crystal, space group, theory, plasma frequency [eV]
YRh5P3, P21/m, ML-r2SCAN meta-GGA, 2.3
Pb3Zr5Se, "P63/mcm, No. 193", ML-r2SCAN meta-GGA, 2.3
Ga2TaTm3C2, "P3m1, No. 156", ML-r2SCAN meta-GGA, 3.8
AgPSe2, "P4mm, No. 99", ML-r2SCAN meta-GGA, 1.5
AgPd2Ba4, "Cm, No. 8", ML-r2SCAN meta-GGA, 2.0
Ru3Nb, "P63/mmc, No. 194", ML-r2SCAN meta-GGA, 5.3
Sc6SiS2, P-62m, ML-r2SCAN meta-GGA, 1.9
Pt5Mg4Y, "P4/mmm, No. 123", ML-r2SCAN meta-GGA, 5.9
SnGaZn2Ba, "P4/nmm, No. 129", ML-r2SCAN meta-GGA, 4.7
VTi6Cu, R3, ML-r2SCAN meta-GGA, 1.8
Pt5Pd6Fe, "Immm, No. 71", ML-r2SCAN meta-GGA, 5.0
NiCuGa7Lu3Ca2, "Imm2, No. 44", ML-r2SCAN meta-GGA, 3.2